README: all listed values are machine-learned estimates of what the stated method would give and should not be cited as calculations or measurements. Some random noise has been added.

Estimated interface segregation energy (referenced to the dopant inside the semiconductor, negative if the best interface site attracts it) for the Hf interstitial at the boundary between Si(001) and a film of Ca (remark: an idealized interface) (ML-predicted r2SCAN): -1.7 eV.
As for interstitial Au at the junction of amorphous AlLaO3 and Ge(001) (remark: an idealized interface; a learned potential made the glass), the segregation energy per dopant atom with ML-predicted r2SCAN comes out at -1.5 eV.
With ML-predicted HSE06, the binding energy (energy released when two neutral defects form a neutral pair) for a pair of adjacent defects in θ-Al2O3 comprising the C_O substitutional defect and one Mg atom in place of a host Al atom is 0.8 eV.
We report the ML-predicted HSE06 interstitial detachment energy (cost of moving the added interstitial far from the cluster, all species neutral) for a single O interstitial attached to a vacant site bordered by three As in substitutional positions in Ge (Fd-3m) as about 0.78 eV.
